Estimated by a model fitted to DFT

Ti2AlC (0001) (P6_3/mmc)/SrSn (001) (Cmcm); ML-r²SCAN+rVV10; separation work 2 J/m2